ZrTi2O6 in C2/c, (010) surface, from the bulk band edges by ML-DFT-r2SCAN → ionization potential 7.9 eV
non-crystalline Si0.39Al0.23Hf0.21Zr0.17O1.885 by ML-r2SCAN+rVV10 (remark: a learned potential made the glass) → formation energy -3.3 eV/atom
magnesium zinc beryllium selenide (MgZnBe2Se4) in #31 by ML-HSE06 with spin-orbit coupling where it matters, over all directions → electron effective mass 0.27 m_e
LaNaSb2O5 in #89 by ML-r2SCAN+rVV10 → formation energy -2.2 eV/atom
scandium cerium nitride (Sc3CeN4) in #221, (100) surface by an ML model of the study of adsorption in HSE06 (starting from r2SCAN's structures) → adsorption energy of S by HSE06 -1.6 eV
Al5O6(GaO3) in Cmc21, Al and Ga on each other's sites, charge: 0 by ML-DFT-r2SCAN → energy to exchange two nearby atoms 0.1 eV
Ra3Cr2S6 in R-3c, Cr vacancy by ML-DFT-HSE06 (remark: further charges may be stable) → transition level above valence band (0/-1) 0.8 eV
RhTe/AlN(000-1) Schottky contact by ML-r2SCAN with HSE06 band edges (remark: this method failed a lab check) → electron barrier 3.5 eV
N4SiO8 in #12, calculated at 300 K by ML-DFT-r2SCAN → isotopically pure lattice thermal conductivity 4 W/(m K)
Sb2Te3 monolayer on a RuAl(110) electrode by ML-r2SCAN+rVV10 with HSE06 band edges (remark: this method failed a lab check) → electron barrier -0.1 eV
yttrium aluminum carbide (Y4AlC3) in #194, (11-20) surface by ML-r2SCAN+rVV10 → work function 2.7 eV
zinc palladium oxide (Zn2PdO4) in #74, Pd_Zn by ML-DD-RSH-CAM (remark: further charges may be stable) → transition level above valence band (+1/0) 2.1 eV